Estimates, from a fitted model

For each compound: ML-estimated Debye temperature θ_D [K]; ML-estimated ΔH_f [eV/atom]; ML-estimated incompressibility [GPa]; ML-estimated melting temperature T_m [kelvins]
Sb₈S₂.₈₅O₀.₁₅ | 205 -0.16 41 798
Rb₄KAgCr₂F₁₂ | 284 -2.9 46 1110
NbPdTe₅ | 172 -0.38 39 1143
PtBi3 (Pnma) | 137 -0.19 69 804
SrMg₂As₂O₈ | 436 -2.5 71 1574
EuIn₄Co₀.₀₈Au₀.₉₂ | 180 -0.46 57 964
Ba₀.₂Sr₀.₈Pb₃ | 133 -0.43 37 975
HfRhSb | 297 -1.0 150 2031
Sm3Si0.36Ge5.64Pt4 (Pnma) | 269 -0.9 140 1615
Ca₀.₈₅Eu₀.₁₅Cu₁.₈₆P₂ | 324 -0.71 80 1416
RbZrAgSe₃ | 179 -1.2 34 1232
Hf₃Fe₂Ge₆ | 335 -0.50 150 1540
In₂VSe₄ | 182 -0.68 34 1141
PPtSr | 259 -1.2 100 1710
HfAu₂ | 214 -0.60 170 2014
Ca2MgSb2 | 263 -1.0 38 1441
NaKMoO₄ | 321 -2.2 35 1069
SrZnCo2GeP4 | 383 -0.59 80 1370
cubic perovskite SrWO₃ | 436 -2.6 200 2162
K₀.₈₈In₃O₀.₂N₃.₈ | 348 -0.13 100 1401
Pd₅AgO | 262 -0.21 160 1382
BaZn₀.₄Mn₀.₆AsF (P4/nmm) | 265 -2.1 53 1433
Ge₈Co₁₇Cr₁₇Cu₈Fe₁₇Au₃₃ | 257 -0.03 150 1202
Ho₀.₉Dy₀.₁I₃ | 120 -1.6 15 1144
Li₄Ga₄Si₁₉ | 525 -0.08 76 1094
Ba₀.₇Sr₀.₃Pb₃ | 129 -0.45 34 993
LiFeAsAgO₄F | 349 -1.7 80 1094
CaTlPt | 187 -0.65 74 1322
Ti₃Al₀.₈₅Ni₀.₁₅C₂ | 757 -0.8 170 2444
Co₀.₆₉Fe₁.₃₁CrGa | 420 -0.14 170 1397
Ca₂Cu₆Sb₅ | 227 -0.36 66 1127
Ir₀.₂₉Ru₀.₂₉Rh₀.₃₆O₂ | 469 -1.0 260 1545